Surrogate-model predictions for possibly hypothetical materials

ML-r2SCAN+rVV10 with HSE06 band edges gives the PtTe₂–1L GaSe interface (remark: this method failed a lab check) an n-type SBH of 0.98 eV. ML-r2SCAN+rVV10 with HSE06 band edges predicts that the CoSi₂(111)–1L α-In₂Se₃ (tetrahedral In down) interface (remark: this method failed a lab check) has an n-type SBH of 0.76 eV. ML-r2SCAN+rVV10 with HSE06 band edges predicts that the Td-WTe₂–1L MoSi₂N₄ interface (remark: this method failed a lab check) has an n-type SBH of 0.95 eV. ML-r2SCAN+rVV10 with HSE06 band edges gives monolayer PdSe2 on AuAl2(111) (remark: this method failed a lab check) an n-type SBH of 0.93 eV. ML-r2SCAN+rVV10 with HSE06 band edges predicts that the Rh(111)–1L WSSe (Se side down) interface (remark: this method failed a lab check) has an n-type SBH of 1.14 eV. ML-r2SCAN+rVV10 with HSE06 band edges gives the Nb(110)–1L PbI₂ interface (remark: this method failed a lab check) an n-type SBH of 1.08 eV. ML-r2SCAN+rVV10 with HSE06 band edges predicts that the ZrC(100)–1L BiOCl interface (remark: this method failed a lab check) has an n-type SBH of -0.35 eV. ML-r2SCAN+rVV10 with HSE06 band edges gives the 1T-TaSe₂–1L arsenene interface (remark: this method failed a lab check) an n-type SBH of 1.26 eV.